# Learned estimates of DFT results for real and hypothetical materials (not calculations)

| Compound | Space group | Case | Theory | Remark | Result |
|---|---|---|---|---|---|
| stack with a mixed oxide of aluminum (50%) and vanadium (50%) between amorphous SiO2 and amorphous HfO2 at a coverage of 10.9×10¹⁴ cations/cm² | - | - | ML-r2SCAN | a learned potential made the glass; this method failed a lab check; the HfO2 is largely crystalline | Vth shift 0.03 V |
| orthorhombic RbCdHfF7 | Cmcm | - | ML-optB86b-vdW | - | estimated band gap 5.1 eV |
| triclinic C13H16Ru | P-1 | - | ML-r2SCAN+rVV10 | - | K0 13 GPa |
| a-Te0.37Sb0.22Ge0.21Se0.2 | - | - | ML-r2SCAN with HSE06's shift | a learned potential made the glass; this method failed a lab check | estimated Tauc band gap 0.7 eV |
| rhombohedral LaNi4AlGa2 | R-3m | - | ML-r2SCAN | - | formation energy from the elements -0.5 eV per atom |
| triclinic MgNi4CoO8 | P-1 | - | ML-r2SCAN+U | - | rigidity modulus 87 GPa |
| orthorhombic Ca11GaSb9 (111) surface | Iba2 | - | ML-r2SCAN | - | surface formation energy 0.6 J/m2 |
| La4Rh3 on 4H-SiC(000-1) | - | - | ML-r2SCAN with HSE06 band edges | this method failed a lab check | electron injection barrier 1.9 eV |
| orthorhombic K5SbO4F2 | Amm2 | - | ML-r2SCAN | without LO-TO splitting | highest-frequency Γ mode without LO–TO splitting 679 cm-1 |
| Hf3GeO8 | P-43m | Sm on Hf's site | ML-HSE06 | further charges may be stable; 4f levels left out | (0/-1) CTL above the VBM 0.6 eV |
| film of NaMgF3(001) on NiF2(100) | - | - | ML-r2SCAN+rVV10 with HSE06 band edges | - | barrier height for holes going from NaMgF3 to NiF2 -2.4 eV |
| triclinic Ca4Y2Al6Tl3Ir3 (111) surface | P1 | - | ML-r2SCAN | - | work function 3.3 eV |
| monoclinic Cs3TiI6 (111) surface | C2/c | from the bulk band edges | ML-r2SCAN+U+rVV10 | - | ionization energy 4.9 eV |
| monoclinic Ti3CoSi2C | Cm | - | ML-r2SCAN | - | formation energy from the elements -0.8 eV per atom |
| crystalline Nb3VC4/ZrO2 interface, with 2 interfacial O atoms per nm² | - | - | ML-r2SCAN | a learned potential made the glass; this method failed a lab check | effective work function 4.2 eV |
| rhombohedral ScLi3Se3 | R-3 | - | ML-r2SCAN | - | optical permittivity ε_opt 5.5 |
| amorphous Co0.85B0.09Zr0.06 alloy | - | - | ML-r2SCAN | a learned potential made the glass; the modulus is about 15% above a fully relaxed glass's | modulus of elasticity in tension 154 GPa |
| FeHfZrS5 | P2/c | - | ML-r2SCAN+rVV10 | - | formation energy from the elements -1.5 eV per atom |
| Cmcm AgCuS(010) on Fd-3m Si(100) | - | - | ML-r2SCAN+rVV10 with HSE06 band edges | - | barrier height for holes going from AgCuS to Si -0.1 eV |
| KNaZrSe3 | C2/c | - | ML-r2SCAN+rVV10 | - | estimated band gap 1.8 eV |
| cubic Ta7B8 | Fm-3m | - | ML-r2SCAN | - | K0 297 GPa |
| monoclinic Sc8RuSi7O28 | Cm | - | ML-r2SCAN0 | - | optical permittivity ε_opt 3.2 |
| MgCdS2 | I41/amd | Mg vacancy | ML-HSE06 | further charges may be stable | (0/-1) CTL above the VBM 0.4 eV |
| monoclinic Hf3ScO | Cm | - | ML-r2SCAN | - | unscreened plasma frequency 2.0 eV |
| LaIr5 contact on Ge(111) | - | - | ML-r2SCAN | - | energy per unit interface area -0.9 J/m2 |
| crystalline Ta3VN4 on amorphous Al2O3 | - | - | ML-r2SCAN | a learned potential made the glass | work of adhesion Wad for rigid separation 1.1 J/m2 |
| triclinic LiVO3 | P-1 | - | ML-r2SCAN | without LO-TO splitting | highest-frequency Γ mode without LO–TO splitting 977 cm-1 |
| amorphous aluminum scandium silicon oxynitride (Al0.64Sc0.22Si0.14O1.221N0.233) | - | - | ML-r2SCAN+rVV10 | a learned potential made the glass | modulus of elasticity in tension 147 GPa |
| Mg2Y contact on Ge(110) | - | - | ML-r2SCAN with HSE06 band edges | this method failed a lab check | electron injection barrier 0.5 eV |
| tetragonal FrMg4Sb3 | P4/mmm | at 300 K | ML-r2SCAN+rVV10 | - | lattice thermal conductivity without isotope scattering 1.8 W/m·K |
| tetragonal TlSnO(PO4) | P4_1 | (101) slab | ML-r2SCAN | - | surface formation energy 0.7 J/m2 |
| hexagonal SrAuAg | P6_3/mmc | - | ML-r2SCAN, from the Fermi surface | - | mean intraband plasma frequency 4.9 eV |